Approximate values: calculated results with some random noise added.

If approximate HSE06+SOC is used for Hg0.5Zn0.3125Mg0.1875S/Zn0.6875Cd0.3125S0.125Se0.875 (substrate: GaAs(001)), the resulting hole barrier from the first layer into the second is -0.23 eV.
The approximate HSE06 value of the segregation energy (from the interior of Al0.5Ga0.5As) for Be in place of Al or Ga at the interface of Al0.5Ga0.5As on GaAs(001) (1.56×10¹⁴ per cm²) is about -0.18 eV.
Approximate r2SCAN migration barrier (along [1 0 0]) for gold interstitial migration in monoclinic HZO (Pc, no. 7, ordered ferroelectric, q=+3) (remark: r2SCAN's barrier changed by +0.33 eV from the smaller supercell to the larger, so it may not be converged in the cell's size): 2.16 eV.
With exchange and correlation described by approximate HSE06, the transition level below conduction band (-1/-2) for an oxygen vacancy complexed with a hydrogen interstitial in monoclinic zirconium dioxide is about 0.1 eV.
We report the approximate HSE06 binding energy (positive if they attract) (between neutral defects) for a silicon-on-carbon antisite complexed with a silicon-on-carbon antisite in 4H-silicon carbide as -0.1 eV.
Based on approximate HSE06, the binding energy (positive if they attract) (between neutral defects) for Ga on Zn's site next to Li on Zn's site in InGaZnO4 (P2/m, an ordered alloy) is estimated at about 2.82 eV.
Approximate r²SCAN+rVV10 with HSE06 band edges valence offset (film less substrate) for PbZrO3 (001) (Pbam) with a Sr3Sn2O7 (100) (Cmcm) overlayer: about -0.8 eV.
